Q: What does ML-r2SCAN+rVV10 with HSE06 band edges give for Fm-3m silver bromide (100)/Fm-3m rubidium oxide (100)?
A: The valence band step from Rb2O to AgBr is -1.46 eV.

Task: estimate the ML-r2SCAN+rVV10 with HSE06 band edges result for P63/m PrBr3(10-11) on Cc Cu2GeS3(010) (remark: 4f levels left out).
Answer: valence band step from Cu2GeS3 to PrBr3 -1.88 eV

Q: What does ML-r2SCAN+rVV10 with HSE06 band edges give for Fm-3m potassium iodide (100)/F-43m gallium arsenide (110)?
A: The valence band step from GaAs to KI is -1.35 eV.

Task: estimate the ML-r2SCAN+rVV10 with HSE06 band edges result for Fm-3m Ar(111) on Fd-3m Ca2Ta2O7(110).
Answer: valence band step from Ca2Ta2O7 to Ar -5.43 eV